These notes report only estimates from a machine-learned model of what the named methods would give, not calculations or measurements. Some random noise has been added.

[ML-estimated HSE06] The binding energy (drop in energy from two distant neutral defects to one neutral pair) for one Fe atom in an interstitial position as a nearest neighbour of a single Sr atom replacing Ge in Ge (Fd-3m) is about 2.1 eV.
The short answer is that the ML-estimated HSE06 stepwise interstitial binding energy for an extra Cu atom between lattice sites trapped by the vacancy-centred S4V cluster in germanium (remark: all defects neutral) is 1.45 eV.
Based on ML-estimated HSE06, the binding energy (cost of moving the two defects far apart, all species neutral) for N substituting for Si and an extra O atom between lattice sites side by side in SiGe (F-43m) is estimated at 1.21 eV.
The ML-estimated HSE06 result for the complex binding energy (sum of the two neutral formation energies minus that of the neutral pair) of the nearest-neighbour configuration of Pd on the Ge sublattice and one S atom in place of a host Ge atom in SiGe, ordered as zinc blende (the real alloy is random) is about 1.64 eV.
The ML-estimated HSE06 data give the binding energy (energy released when two neutral defects form a neutral pair) for a defect pair in SiGe (F-43m) with Hf at an interstitial site next to one Ga atom in place of a host Si atom as about 1.65 eV.
If you need the attachment energy (one extra neutral interstitial joining a neutral cluster, positive if bound) for a single O interstitial held at a complex of one vacancy and four As on adjoining lattice sites in germanium, ML-estimated HSE06 gives about 0.71 eV.
The ML-estimated HSE06 stepwise interstitial binding energy for the Ta interstitial added to the vacancy-dopant cluster Al2V in Ge (Fd-3m) (remark: all defects neutral) is 2.37 eV.
For the Y_Si substitutional defect next to the Na interstitial in SiGe, ordered as zinc blende (the real alloy is random) (remark: all defects neutral), we find the ML-estimated HSE06 binding energy to be 2.32 eV.
We report the ML-estimated HSE06 interstitial trapping energy for Ge (Fd-3m) containing the S_i defect attached to a monovacancy with four C substituted in its first shell (remark: all defects neutral) as 3.0 eV.
